Surrogate-model predictions

[ML-HSE06 hybrid DFT] magnesium oxide, manganese-chlorine pair (Mn_i–Cl_O): binding energy (positive if they attract) (Cl_O(+1) + Mn_i(0) → Cl_O–Mn_i(+1)) = 0.11 eV
[ML-predicted HSE06 hybrid DFT] gallium nitride, nitrogen-beryllium pair (N_i–Be_i): binding energy (positive if they attract) (Be_i(+2) + N_i(+1) → Be_i–N_i(+3)) = -0.85 eV
[ML-estimated HSE06 hybrid DFT] ferroelectric orthorhombic hafnium oxide, lanthanum-fluorine pair (La_Hf–F_O): binding energy (positive if they attract) (Fermi level at the host's own trapped hole's level) = 0.01 eV
[ML-predicted HSE06 hybrid DFT] silicon, silicon-palladium pair (Si_i–Pd_Si): binding energy (positive if they attract) (Fermi level at the valence band's top) = 1.39 eV
[ML-estimated HSE06 hybrid DFT] monoclinic ZrO2 [P21/c], Ag on Zr's site next to Ta on Zr's site: binding energy (positive if they attract) (Ag_Zr(-3) + Ta_Zr(0) → Ag_Zr–Ta_Zr(-3)) = 0.17 eV
[surrogate HSE06 hybrid DFT] sapphire (alumina), chlorine-beryllium pair (Cl_O–Be_Al): binding energy (positive if they attract) (Be_Al(-1) + Cl_O(+1) → Be_Al–Cl_O(0)) = 1.54 eV
[ML-estimated HSE06 hybrid DFT] rutile tin dioxide, lithium-carbon pair (Li_i–C_i): binding energy (positive if they attract) (between neutral defects) = 0.63 eV
[estimated HSE06 hybrid DFT] 4H-silicon carbide, lithium-palladium pair (Li_i–Pd_Si): binding energy (positive if they attract) (Pd_Si(0) + Li_i(+1) → Pd_Si–Li_i(+1)) = 0.51 eV
[ML-predicted HSE06 hybrid DFT] zinc oxide, antimony-sodium pair (Sb_Zn–Na_Zn): binding energy (positive if they attract) (Fermi level at mid-gap) = 1.41 eV
[ML-estimated HSE06 hybrid DFT] monoclinic ordered Hf0.5Zr0.5O2 [No. 7], fluorine-yttrium pair (F_i–Y_Hf), an ordered alloy: binding energy (positive if they attract) (Y_Hf(-1) + F_i(+1) → Y_Hf–F_i(0)) = 0.95 eV
[ML-estimated HSE06 hybrid DFT] gallium arsenide, zinc-chlorine pair (Zn_Ga–Cl_As): binding energy (positive if they attract) (between neutral defects) = 1.73 eV
[ML-HSE06 hybrid DFT] beta-gallium oxide, silicon-potassium pair (Si_O–K_Ga): binding energy (positive if they attract) (between neutral defects) = 4.77 eV